Q: What does ML-G0W0 with spin-orbit coupling give for LaAgOSe [P4/nmm]?
A: The predicted band gap is 2.30 eV.

Task: estimate the ML-hybrid DFT (HSE06) result for Pr$_4$B$_4$O$_{11}$F$_2$ [C2/c] (remark: 4f levels left out).
Answer: predicted band gap 6.90 eV

Q: What does ML-hybrid DFT (HSE06) give for CsRb$_3$Ca$_4$Al$_4$F$_{24}$ [Ibca]?
A: The predicted band gap is 9.14 eV.

Task: estimate the ML-hybrid DFT (HSE06) result for Na$_3$Cd$_2$SbO$_6$ [C2/c].
Answer: predicted band gap 3.04 eV

Q: What does ML-hybrid DFT (HSE06) give for Li$_3$TmH$_3$BrO$_4$ [P1] (remark: 4f levels left out)?
A: The predicted band gap is 5.86 eV.

Task: estimate the ML-hybrid DFT (HSE06) result for PbAcRhZrO6 [Pc].
Answer: predicted band gap 2.96 eV

Task: estimate the ML-hybrid DFT (HSE06) result for SrMg$_3$Sn$_2$Bi$_6$Pd$_8$ [Immm].
Answer: predicted band gap 0.00 eV

Q: What does ML-hybrid DFT (HSE06) give for Nd$_2$PAu$_3$Se$_7$ [P2$_1$] (remark: 4f levels left out)?
A: The predicted band gap is 1.52 eV.

Task: estimate the ML-hybrid DFT (HSE06) result for ScTlI$_5$Br [P-1].
Answer: predicted band gap 2.04 eV

Task: estimate the ML-hybrid DFT (HSE06) result for Tm$_2$AsS [R-3m] (remark: 4f levels left out).
Answer: predicted band gap 0.00 eV

Q: What does ML-hybrid DFT (HSE06) give for BiTeS2 [Imm2]?
A: The predicted band gap is 0.27 eV.

Task: estimate the ML-hybrid DFT (HSE06) result for CsScO2 [Pbca].
Answer: predicted band gap 5.34 eV

Task: estimate the ML-hybrid DFT (HSE06) result for MgInMoF$_6$ [P-31c].
Answer: predicted band gap 4.01 eV

Q: What does ML-hybrid DFT (HSE06) give for ScAlW$_2$I$_2$O$_8$ [P1]?
A: The predicted band gap is 2.07 eV.

Task: estimate the ML-DD-r2SCANH with spin-orbit coupling result for Sr$_2$Pd$_3$O$_8$ [C2/m].
Answer: predicted band gap 2.73 eV

Task: estimate the ML-hybrid DFT (HSE06) result for CaMnAl$_2$O$_6$ [R3m].
Answer: predicted band gap 3.88 eV

Task: estimate the ML-hybrid DFT (HSE06) result for Zn$_4$V$_2$O$_9$ [P2$_1$].
Answer: predicted band gap 3.96 eV

Q: What does ML-hybrid DFT (HSE06) give for CsRb$_2$Tl$_3$W$_6$O$_{24}$ [P2]?
A: The predicted band gap is 3.36 eV.

Q: What does ML-hybrid DFT (HSE06) give for V$_7$CrNi$_{24}$P$_{21}$Pt$_3$ [P-3]?
A: The predicted band gap is 0.00 eV.

Task: estimate the ML-HSE06+D3 result for PbEr2Pt2 [R-3m] (remark: 4f levels left out).
Answer: predicted band gap 0.00 eV

Q: What does ML-hybrid DFT (HSE06) give for Zr$_2$ON$_2$ [C2]?
A: The predicted band gap is 2.80 eV.

Task: estimate the ML-DD-RSH-CAM with spin-orbit coupling result for Be$_2$ZnTeP$_4$ [I-4].
Answer: predicted band gap 1.60 eV

Task: estimate the ML-hybrid DFT (HSE06) result for K$_{16}$HgZn$_4$P$_8$ [R-3m].
Answer: predicted band gap 1.83 eV

Task: estimate the ML-GW (G0W0 from r2SCAN) result for Mn$_6$Si$_4$Se$_{10}$S$_5$ [Im-3m].
Answer: predicted band gap 1.81 eV

Task: estimate the ML-hybrid DFT (HSE06) result for Cs$_2$RbTeF [Imma].
Answer: predicted band gap 2.92 eV

Task: estimate the ML-hybrid DFT (HSE06) result for Bi$_{24}$IrSb$_7$Se$_{48}$ [Cm].
Answer: predicted band gap 0.97 eV

Task: estimate the ML-DD-r2SCANH with spin-orbit coupling result for LaAlAsP [P2$_1$].
Answer: predicted band gap 1.03 eV

Q: What does ML-hybrid DFT (HSE06) give for Nd$_2$Th$_3$O$_9$ [I-4m2] (remark: 4f levels left out)?
A: The predicted band gap is 5.14 eV.

Task: estimate the ML-hybrid DFT (HSE06) result for C4H2MnN2O5S [P21].
Answer: predicted band gap 3.44 eV

Q: What does ML-hybrid DFT (HSE06) give for ZrPo$_2$ [Cmcm]?
A: The predicted band gap is 0.00 eV.

Q: What does ML-hybrid DFT (HSE06) give for Cs$_8$BP$_7$Pt$_4$ [C2/c]?
A: The predicted band gap is 1.34 eV.

Q: What does ML-hybrid DFT (HSE06) give for BVO$_4$ [Pnc2]?
A: The predicted band gap is 3.49 eV.